This document contains no calculations or measurements, only machine-learned estimates of what each named method would give. Some random noise has been added.

According to ML-estimated r2SCAN, the work of separation (relaxed, with the impurity staying on whichever surface gives the lower energy) for the Al3Sc(111)/TaN(001) (rock salt structure) junction incorporating 7.6 Cl atoms per square nanometre (remark: not checked against measurements) equals 0.7 J/m2.
The value we adopt for the ML-estimated HSE06 complex binding energy (sum of the two neutral formation energies minus that of the neutral pair) of a complex of Fe on the Si sublattice and W at an interstitial site at nearest-neighbour separation in Si (Fd-3m) is 2.2 eV.
In the case of interstitial Cu at the interface of SiGe(001) with an overlayer of VPd3 (remark: an idealized interface), the solute segregation energy (energy with the dopant at its preferred interface site less that with it in the semiconductor) from ML-estimated r2SCAN is -1.8 eV.
We consider an extra Ni atom between lattice sites held at a monovacancy with two Se substituted in its first shell in Si, for which the ML-estimated HSE06 interstitial trapping energy (energy before capture minus energy after, neutral charge states throughout) is 2.2 eV.
Entry for a vacant site bordered by one C in substitutional positions in Ge with a single Mo interstitial attached (remark: all defects neutral): ML-estimated HSE06 interstitial trapping energy = 4.5 eV.
Next is Cu(111) on anti-CdI2-type Nb2C(01-11) with 0.58 ML of C where the two meet (remark: this method has passed no lab check, and failed one on pairs that react), where ML-estimated r2SCAN+rVV10 puts the work of separation (relaxed separated slabs minus the joined interface, per unit area, with the impurity on its preferred side) at 3.15 J/m².
Note that the ML-estimated r2SCAN bulk-to-interface transfer energy (dopant energy at the best interface site minus that in the semiconductor) for an extra Pt atom between lattice sites at an interface site in the Yb3Si5/Ge(001) stack (remark: an idealized interface) is about -1.7 eV.
ML-estimated r2SCAN+rVV10 predicts the impurity-modified work of separation for Na(110) on Ti-ended Ti5Si3(10-11) (Mn5Si3 structure) with F at 4.9 atoms per nm² between them (remark: this method has passed no lab check, and failed one on pairs that react) to be 1.0 J/m².
The ML-estimated r2SCAN value of the dopant segregation energy (positive if the dopant prefers the semiconductor interior to every interface site) for one As atom in place of a host Si atom sitting between the Pt2Ge film and the Si(001) surface (remark: an idealized interface) is -1.0 eV.
The short answer is that the ML-estimated HSE06 incremental binding energy (separate cluster and interstitial minus the combined complex, all neutral) for the TeV cluster in Si with the Cr interstitial attached is about 2.8 eV.
Next is wurtzite AlN containing a vacancy left by a missing Al atom and substitutional Cl on the N site as nearest neighbours, where ML-estimated HSE06 puts the pair dissociation energy (energy needed to split the neutral pair into isolated neutral defects) at 7.51 eV.
Modelling the Cu(111)/molybdite-type MoO3(100) boundary decorated with 5.8 atoms of H per square nanometre (remark: not checked against measurements) with ML-estimated r2SCAN, one finds that the interfacial work of separation (both surfaces relaxed, impurity retained by the one that binds it more strongly) is 0.6 J/m2.
